Surrogate-model predictions

Compound & Space group & System & Functional & Remark & Result \\
\hline
monoclinic HfO2 & P21/c & As on O's site next to interstitial F & estimated hybrid DFT (HSE06) & shallow levels aren't counted & ε(+1/+2) − E$_v$ 2.4 eV \\
α-alumina & R$\bar{3}$c & Y–Zr defect pair (Y$_\text{Al}$–Zr$_\text{Al}$) & ML-estimated hybrid DFT (HSE06) & - & association energy for (Y$_\text{Al}$-Zr$_\text{Al}$)$^{0}$ from Y$_\text{Al}^{0}$ + Zr$_\text{Al}^{0}$ (positive = bound) 0.36 eV \\